| compound | symmetry | theory | result |
|---|---|---|---|
| BiNiF5 | P-1, no. 2 | ML-HSE | electronic contribution to the dielectric constant 2.7 |
| SiFeTe | Pmn21, no. 31 | ML-r²SCAN | electronic contribution to the dielectric constant 21 |
| Ga2LaH2F11 | R-3, no. 148 | ML-HSE | electronic contribution to the dielectric constant 2.1 |
| ZrNO4·H2O | C2/c, no. 15 | ML-r2SCAN+U and HSE06 | electronic contribution to the dielectric constant 3.0 |
| SnCa2Te6 | C2/c, no. 15 | ML-HSE | electronic contribution to the dielectric constant 11 |
| DyLa15S24 | C2, no. 5 | ML-HSE | electronic contribution to the dielectric constant 5.9 |
| Bi12K2As14S3O39 | P-1, no. 2 | ML-r²SCAN | high-frequency dielectric constant ε∞ (r2SCAN) 4.9 |
| Sc2C3O9 | R32, no. 155 | ML-r²SCAN | high-frequency dielectric constant ε∞ (r2SCAN) 2.9 |